Surrogate-model predictions

The V_Al-N_i pair in wurtzite AlN (space group P63mc) was studied in surrogate HSE06 (remark: shallow levels aren't counted), where its location of ε(+3/+2) above the valence band edge equals 0.18 eV.
Within ML-estimated HSE06, the nearest-neighbour pair of O on the N sublattice and a single Cr interstitial in h-BN (space group P63/mmc) is found to have a stabilization energy of the pair in O_N(+1) + Cr_i(0) → O_N–Cr_i(+1) of 0.81 eV.
The As_O substitutional defect in the first coordination shell of Al on the Ge sublattice in rutile GeO2 was studied in surrogate HSE06, where its neutral binding energy equals 1.82 eV.
Within surrogate HSE06, the nearest-neighbour configuration of a single Be atom replacing C and one F atom in an interstitial position in diamond (remark: shallow levels aren't counted) is found to have a transition level above valence band (-1/-2) of 3.34 eV.
A single Na interstitial in the first coordination shell of B on the Al sublattice in zinc-blende AlAs was studied in ML-predicted HSE06, where its binding energy (Fermi level at mid-gap) equals -0.02 eV.
Within surrogate HSE06, a single Ge atom replacing Zr directly beside a single Be interstitial in monoclinic ZrO2 is found to have a pair binding energy (Ge_Zr(0) + Be_i(+2) → Ge_Zr–Be_i(+2)) of 0.66 eV.
Within ML-HSE06, a nearest-neighbor pair of Cl at a C site and C in place of one Si atom in 3C-SiC (remark: shallow levels aren't counted) is found to have a +2/+1 ionization level above the VBM of 1.52 eV.
Within ML-estimated HSE06, N occupying one O site immediately neighbouring Sn substituting for Ga in beta-Ga2O3 is found to have a binding energy, neutral complex from neutral partners of 2.48 eV.
Substitutional lithium on the hafnium sublattice beside a boron atom occupying a hafnium site in Hf0.5Zr0.5O2 in hafnia's polar orthorhombic form, with Hf and Zr in alternate (001) planes was studied in surrogate HSE06, where its binding energy of the complex formed via B_Hf(0) + Li_Hf(0) → B_Hf–Li_Hf(0) equals 1.48 eV.
A single Be interstitial paired with O at an interstitial site at nearest-neighbour distance in α-quartz SiO2 (space group P3221) was studied in ML-estimated HSE06, where its complex binding energy for total charge +2 equals 0.62 eV.
Within ML-estimated HSE06, substitutional gold on the silicon sublattice next to interstitial cobalt in diamond cubic Si (remark: shallow levels aren't counted) is found to have a (0/-1) level measured from the valence band maximum of 0.76 eV.
Within ML-predicted HSE06, substitutional cadmium on the zinc sublattice next to substitutional iodine on the oxygen sublattice in wurtzite ZnO (remark: shallow levels aren't counted) is found to have a ε(+3/+2) referenced to the valence band edge of 0.08 eV.
Si-site H with an adjacent Si vacancy in orthorhombic NiSi was studied in ML-r2SCAN, where its kinetic barrier to long-range diffusion equals 1.04 eV.
Within ML-estimated HSE06, a single Ni atom replacing Al in the first coordination shell of interstitial Co in α-Al2O3 (space group R-3c) (remark: shallow levels aren't counted) is found to have a transition level above valence band (+2/+1) of 1.6 eV.
Within surrogate HSE06, As substituting for N immediately neighbouring an extra Mn atom between lattice sites in wurtzite GaN is found to have a E_B (neutral) of 0.23 eV.
Within ML-predicted HSE06, the Ti_In-N_i pair in bixbyite In2O3 (space group Ia-3) (remark: shallow levels aren't counted) is found to have a E_C − ε(+1/0) of 0.88 eV.